an ordered Hg0.5Cd0.5Te(1 0 0) slab (P4_2/m) (from the bulk band edges) was studied in ML-HSE06, where its ionisation energy equals 5.80 eV.

Within ML-r2SCAN, MnRu on Al2O3 (remark: a learned potential made the glass; this method failed a lab check) is found to have a gate electrode EWF of 4.43 eV.

Within an ML model of a dielectric-dependent hybrid + SOC, SrSnO3/Ba0.5Sr0.5TiO3 on SrSn0.75Ti0.25O3(001) (remark: this method failed a lab check) is found to have a valence band offset (SrSnO3 relative to Ba0.5Sr0.5TiO3) of -1.03 eV.

Sb3Te4AsS2 (Pm) was studied in ML-r2SCAN+rVV10, where its bulk modulus B0 equals 27.4 GPa.

Within ML-r2SCAN+rVV10 with HSE06 band edges, tetragonal MoB(001) on top of tetragonal TbPO4(110) (remark: this method failed a lab check; 4f levels left out) is found to have a ΦBn of 3.28 eV.

Within ML-r2SCAN+rVV10 with HSE06 band edges, ZrSe2 monolayer in contact with TiTe2 (remark: this method failed a lab check) is found to have a ΦBn of 0.26 eV.

Within ML-HSE06, on the structure from r2SCAN+U, SrCuO2 (Cmcm) is found to have an ε_inf of 4.15.

intermetallic Sr3Y6Mg14Pt4 (P2_12_12) was studied in ML-r2SCAN, where its bare plasma frequency ωpl equals 2.37 eV.

Within ML-r2SCAN+U, MgCuF4 (magnesium copper fluoride) (Cmmm) is found to have a hole effective mass mp* of 7.3 m_e.

the NaNbxSb1−xO3 (x = 0.5)/SrHfxSn1−xO3 (x = 0.75) heterojunction, strained to LSAT (001) was studied in an ML model of a dielectric-dependent hybrid + SOC (remark: this method failed a lab check), where its valence band offset (NaNb0.5Sb0.5O3 relative to SrHf0.75Sn0.25O3) equals -0.13 eV.

Within ML-r2SCAN, Sc4Pd2ZnAl (R-3m) is found to have a formation energy per atom of -0.67 eV/atom.

Sb2F7 (P2_1/m) was studied in ML-r2SCAN and r2SCAN+rVV10, where its static dielectric constant κ equals 16.5.

Within ML-r2SCAN with hybrid band edges, the Pr0.9In0.1O1.5/Si heterojunction (remark: a learned potential made the glass; this method failed a lab check; 4f levels left out) is found to have a conduction band discontinuity (Pr0.9In0.1O1.5 minus Si) of 1.38 eV.

the SrSnO3/BiInO3 heterojunction, strained to KTaO3 (001) was studied in an ML model of a dielectric-dependent hybrid + SOC (remark: this method failed a lab check), where its conduction band offset (BiInO3 relative to SrSnO3) equals 0.58 eV.

non-crystalline Ti–C–H (9 at.% Ti, 75 at.% C and 16 at.% H, ρ = 1.668 g/cm³) was studied in ML-r2SCAN+rVV10 (remark: a learned potential made the glass), where its formation energy relative to the pure elements equals 0.22 eV/atom.

non-crystalline Ti0.59Y0.36Al0.05Ox was studied in ML-r2SCAN+rVV10 (remark: a learned potential made the glass), where its gravimetric density equals 4.44 g/cm3.